Estimated by a model fitted to DFT

We ran ML-predicted HSE06 on the Cu_i–N_O pair in monoclinic zirconia and found that its binding energy (energy released on pairing) for Fermi level at the conduction band minimum is 0.15 eV.

We ran ML-predicted HSE06 on Be on In's site next to Ga on P's site in zinc-blende InP (space group F-43m) and found that its binding energy (energy released on pairing) for Be_In^- + Ga_P^4+ → (Be_In–Ga_P)^3+ is 1.99 eV.

We ran estimated HSE06 on the Se_N–Ga_B pair in h-boron nitride and found that its binding energy (energy released on pairing) for Ga_B^- + Se_N^0 → (Ga_B–Se_N)^- is 3.08 eV.

We ran estimated HSE06 on interstitial vanadium (V, which isn't a vacancy) next to interstitial vanadium (V, which isn't a vacancy) in diamond cubic Si (space group Fd-3m) and found that its binding energy (energy released on pairing) for Fermi level in the middle of the gap is 0.85 eV.

We ran surrogate HSE06 on vanadium in an interstitial position paired with Y substituting for Zn in zinc oxide (ZnO) and found that its binding energy (energy released on pairing) for neutral defects is -0.25 eV.

When the Bi_Ge–Au_Ge pair in germanium (Ge) is calculated with ML-estimated HSE06, the binding energy (energy released on pairing) for neutral defects is 1.11 eV.

When the Li_i–O_C pair in 4H-silicon carbide is calculated with surrogate HSE06, the binding energy (energy released on pairing) for O_C^2+ + Li_i^+ → (O_C–Li_i)^3+ is -0.86 eV.

When the Y_Al–Nb_Al pair in aluminum nitride (AlN) is calculated with ML-HSE06, the binding energy (energy released on pairing) for Nb_Al^- + Y_Al^0 → (Nb_Al–Y_Al)^- is 0.47 eV.

When the Cr_i–Ta_Hf pair in monoclinic hafnium oxide is calculated with ML-estimated HSE06, the binding energy (energy released on pairing) for Ta_Hf^- + Cr_i^- → (Ta_Hf–Cr_i)^2- is 0.4 eV.

We ran estimated HSE06 on vanadium in an interstitial position paired with Cr in an interstitial position in gallium nitride (GaN) and found that its binding energy (energy released on pairing) for Fermi level at the valence band maximum is -2.45 eV.

When the O_Ge–B_Ge pair in zinc-blende SiGe (space group No. 216) (long-range-ordered alloy) is calculated with ML-predicted HSE06, the binding energy (energy released on pairing) for B_Ge^- + O_Ge^2+ → (B_Ge–O_Ge)^+ is 0.55 eV.

When the K_i–Vac_O pair in rutile (titanium dioxide) is calculated with ML-HSE06, the binding energy (energy released on pairing) for neutral defects is 0.19 eV.

When the Re_La–Na_La pair in hexagonal lanthanum oxide is calculated with ML-HSE06, the binding energy (energy released on pairing) for Fermi level at the conduction band minimum is -0.81 eV.

When the Be_i–Li_W pair in 2H-tungsten diselenide is calculated with ML-HSE06, the binding energy (energy released on pairing) for neutral defects is 3.57 eV.

When the Te_O–La_Al pair in α-alumina (space group No. 167) is calculated with ML-predicted HSE06, the binding energy (energy released on pairing) for neutral defects is 0.57 eV.

When the Ni_i–Ta_Sn pair in rutile tin dioxide (space group No. 136) is calculated with surrogate HSE06, the binding energy (energy released on pairing) for Ta_Sn^+ + Ni_i^+ → (Ta_Sn–Ni_i)^2+ is -0.36 eV.

When B on C's site next to interstitial Ni in C (space group Fd-3m) is calculated with ML-predicted HSE06, the binding energy (energy released on pairing) for Fermi level at the valence band maximum is 1.82 eV.

When the Ti_La–K_Al pair in rhombohedral lanthanum aluminate is calculated with ML-predicted HSE06, the binding energy (energy released on pairing) for K_Al^+ + Ti_La^+ → (K_Al–Ti_La)^2+ is 1.19 eV.

We ran ML-predicted HSE06 on the Vac_Sc–Zn_Sc pair in C-type scandium oxide and found that its binding energy (energy released on pairing) for Zn_Sc^- + Vac_Sc^- → (Zn_Sc–Vac_Sc)^2- is 0.51 eV.

We ran ML-predicted HSE06 on the Na_i–Ag_Ge pair in rutile germanium dioxide (space group No. 136) and found that its binding energy (energy released on pairing) for neutral defects is 3.61 eV.

We ran surrogate HSE06 on Al on Zn's site next to Ti on Ga's site in InGaZnO4 (space group P2/m) (an ordered alloy) and found that its binding energy (energy released on pairing) for Al_Zn^+ + Ti_Ga^+ → (Al_Zn–Ti_Ga)^2+ is -0.28 eV.

We ran ML-estimated HSE06 on the K_i–Hf_Si pair in β-silicon nitride and found that its binding energy (energy released on pairing) for neutral defects is 1.76 eV.

When Sb on Si's site next to interstitial Cu in α-quartz SiO2 (space group P3221) is calculated with ML-HSE06, the binding energy (energy released on pairing) for neutral defects is 3.88 eV.

We ran ML-estimated HSE06 on the Vac_Ga–C_P pair in gallium phosphide (GaP) and found that its binding energy (energy released on pairing) for C_P^- + Vac_Ga^0 + h⁺ → (C_P–Vac_Ga)^0 is 1.02 eV.

We ran surrogate HSE06 on Se on O's site next to Ta on Ga's site in beta-Ga2O3 (space group C2/m) and found that its binding energy (energy released on pairing) for neutral defects is 0.09 eV.

We ran ML-predicted HSE06 on the Re_Mo–Be_Mo pair in molybdenite (molybdenum disulfide) (space group No. 194) and found that its binding energy (energy released on pairing) for Fermi level at the valence band maximum is 0.28 eV.

When the Li_Hf–Ga_Hf pair in monoclinic HZO (HfZrO4) (space group No. 7) (long-range-ordered alloy) is calculated with ML-estimated HSE06, the binding energy (energy released on pairing) for Ga_Hf^- + Li_Hf^0 → (Ga_Hf–Li_Hf)^- is 0.89 eV.

When the C_i–Ti_Ga pair in gallium arsenide (GaAs) is calculated with ML-estimated HSE06, the binding energy (energy released on pairing) for neutral defects is 0.66 eV.

We ran ML-HSE06 on the Vac_S–Si_W pair in 2H-tungsten disulfide and found that its binding energy (energy released on pairing) for Si_W^- + Vac_S^0 → (Si_W–Vac_S)^- is 0.53 eV.